At the ML-r2SCAN level, a (0 0 1) slab of SrAuCo [#74] shows a workfunction of 2.9 eV.

At the ML-HSE06 level, a-GaGeSb (atomic ratio Ga:Ge:Sb = 10:16:74) (remark: a learned potential made the glass) shows an estimated band gap excluding tail states of 1.3 eV.

According to ML-r2SCAN, Na2O2 [P63/mmc] has a mean linear CTE at 300 K of 27 ppm/K.

At the ML-r2SCAN level, Hf2GeSiO8 [#82] (remark: without LO-TO splitting) shows an ω_max(Γ) of 872 cm⁻¹.

According to ML-HSE06, a (0 1 0) slab of Hf2Sb2S7 [#44] (from the bulk band edges) has an ionization potential of 6.4 eV.

According to ML-r2SCAN, Sc6MgPd5 [#71] has a plasma frequency of 4.3 eV.

At the ML-r2SCAN level, a (1 1 1) slab of CaLaTa6PdPt3 [#216] shows a specific surface energy of 1.7 J m-2.

According to ML-r2SCAN, TaIr3 on AlGaSb2 (110) has an interface energy E_int of 1.0 J m-2.

At the ML-r2SCAN+rVV10 level, Fm-3m Cs2ZrCl6 (100) covered by P63/mmc LaSeF (0001), coincidence cell 4 (remark: this method failed a lab check) shows an ideal work of separation of 0.3 J m-2.

At the ML-r2SCAN with HSE06 band edges level, TiSb2 on Si (110), with Ir segregation (remark: this method failed a lab check) shows a φBn of 0.6 eV.

According to ML-HSE06, a (1 1 0) slab of LiSc2VF11 [#30] (from the bulk band edges) has an ionization potential of 9.7 eV.

At the ML-HSE06 on a learned potential's paths level, As vacancy (V_As) diffusion in BAs3N [#149] (ion charge: 2, path: the easiest) shows an Em of 0.9 eV.

According to an ML model of the study of adsorption in HSE06+D4 (starting from r2SCAN+rVV10's structures), a (1 1 0) slab of Cs18Tl3In2Ga5Sb16 [#3] has a hydrogen adsorption energy E_ads at the HSE06-D4 level of 0.0 eV.

At the ML-r2SCAN level, Hf4GaN3 [Pm-3m] shows an intrinsic resistivity at 300 K of 31 μΩ·cm.

At the ML-r2SCAN+rVV10 with HSE06 band edges level, a P-3m1 TiS2 (0001)/Pnma Sr3GeO (010) heterostructure shows a valence band offset ΔEv (positive if lower in Sr3GeO) of -0.4 eV.

According to ML-r2SCAN, Sr3Pb5 [#63] has a plasma frequency of 2.8 eV.

At the ML-HSE06 level, amorphous S11Ga14Se75 (remark: a learned potential made the glass) shows an estimated band gap excluding tail states of 1.9 eV.

According to ML-r2SCAN+rVV10, CdSnI4 [#110] has an estimated electronic band gap of 2.1 eV.

At the ML-HSE06 level, Al_Mg in BaAg2MgV2O8 [#147] (remark: further charges may be stable) shows an ε(+1/0) − Ev of 3.3 eV.

According to ML-r2SCAN with HSE06 band edges, Hg_Ag in AgHg2AlS4 [#121] (remark: further charges may be stable) has an ε(+1/0) − Ev of 1.6 eV.

According to ML-r2SCAN+rVV10, P63/mmc MoTe2(0001) on Immm CsS(101), fit 2 (remark: this method failed a lab check) has an ideal work of separation of 0.2 J m-2.

At the ML-r2SCAN level, a-GeSiSbTe (atomic ratio Ge:Si:Sb:Te = 2:17:46:35) (remark: a learned potential made the glass) shows a DC dielectric constant of 29.

At the ML-r2SCAN level, a (1 1 0) slab of CaCuP [#109] shows a specific surface energy of 1.0 J m-2.

At the ML-r2SCAN level, Rb2Be3Se4 [#72] (remark: without LO-TO splitting) shows an ω_max(Γ) of 577 cm⁻¹.

At the ML model of a learned potential level, a-GaGeTe (atomic ratio Ga:Ge:Te = 12:21:67) shows a mass per unit volume of 5.3 g/cm³.

According to ML-r2SCAN, neutral V_O in Ba13Nb16O48 [#225] (O-rich limit) has a formation energy E_f of 6.5 eV.

According to ML-r2SCAN, amorphous Sb oxynitride with 23% N (remark: a learned potential made the glass) has a ΔE_form of -1.3 eV/atom.

At the ML-r2SCAN level, La2Rh12P7 [#174] shows an estimated electronic band gap of 0.0 eV.

At the ML-r2SCAN+rVV10 level, Co (10-10)/BiOCl monolayer shows a work of adhesion W_adh for rigid separation of 0.5 J m-2.

At the ML-r2SCAN+rVV10 level, RbY2Ag3Se5 [#63] shows an effective mass of holes of 0.6 m_0.

At the ML-r2SCAN level, Hf2Ga3 on AlN (0001) shows an interface energy E_int of 2.1 J m-2.

At the ML-r2SCAN+D3 level, a-AsSbTeSe (atomic ratio As:Sb:Te:Se = 17:13:54:16) (remark: a learned potential made the glass) shows a ΔE_form of 0.0 eV/atom.